Approximate values: calculated results with some random noise added.

Modelling F_{O}-v_{O} in zircon-type hafnium silicate with approximate PBE0, one finds that the trap level Et − Ev (+/-) is about 5.50 eV.
The approximate r2SCAN (VASP, relaxed) functional places the E_seg relative to the bulk for Ga_Si at the a-Ti0.50Si0.50/Si contact (plane 2, site 1, 4 Si neighbours, sample 14) at about -1.10 eV.
Q: What is the approximate HSE06 3D migration barrier for diffusion of interstitial N in wurtzite beryllium oxide (q=-1)? A: 2.05 eV.
Question: For R-3m BaNiF6(11-20) on Fddd BaAu2P4(001), what is the valence-band offset (BaNiF6 minus BaAu2P4) in approximate r2SCAN+rVV10 with HSE06 band edges? Answer: about -3.11 eV.
For the Na interstitial at the interface between the Ge layer and the underlying Si0.25Ge0.75(001) (1.59 x 10^14 cm^-2) (remark: the alloy is an ordered stand-in), the energy of transfer from bulk Si0.25Ge0.75 to bulk germanium at the approximate r2SCAN level of theory is 0.2 eV.
Modelling diffusion of interstitial Al in bulk 2H-molybdenum disulphide (q=+1) with approximate r2SCAN, one finds that the Em in the (0 0 1) plane is about 1.56 eV.
Method: approximate r2SCAN; property: upper bound on the 3D migration barrier; structure: diffusion of interstitial Be in zircon-type hafnium silicate (q=+2); value: 2.8 eV.
Evaluating the 3D migration barrier for Hf migration by the interstitial mechanism in Y3Al5O12 (Ia-3d, garnet, charge +2) with approximate r2SCAN gives 2.3 eV.
Based on approximate r2SCAN, the segregation energy from bulk Si for interstitial chlorine at the interface of germanium grown on (001)-oriented silicon (0.84 x 10^14 cm^-2) (remark: another sort of site lies lower) is estimated at about -0.1 eV.
For C_{O}-Si_{Zr} in baddeleyite (zirconium dioxide), the approximate HSE06 binding energy Eb (C_{O}^{••} + Si_{Zr}^{×} ⇌ (C_{O}-Si_{Zr})^{••}, energy cost of separating the pair) is about 3.0 eV.
Next is sample 3 of the Si/amorphous Ti0.50Si0.50 junction with Si replaced by Ga at site 1 of the film (neighbour shell of 4 Ti and 3 Si), where approximate r2SCAN (VASP, relaxed, cutoff ev: 500, datasets: semicore) puts the E_seg relative to the bulk at about -0.87 eV.
Entry for the interface of Ga0.125In0.875As with Al0.6875Ga0.3125As0.1875Sb0.8125 (substrate: InAs(001)): approximate HSE06+SOC valence-band offset (In0.875Ga0.125As minus Al0.6875Ga0.3125As0.1875Sb0.8125) = about -0.4 eV.
The approximate r2SCAN+rVV10 with HSE06 band edges valence-band offset (PtTe2 minus ZrSeS) for ZrSeS on PtTe2 (remark: unreliable, as it has next to no gap; this method failed a lab check: barrier for holes) is 1.11 eV.
